Rough figures, taken from calculations and perturbed at random

Calculations on a single S atom replacing O next to a single Ta atom replacing Hf in monoclinic HfO2 with approximate HSE06 (remark: a level of S_O–Ta_Hf may be missing) yield an energy gain upon S_O(0) + Ta_Hf(0) → S_O–Ta_Hf(0) of 0.18 eV.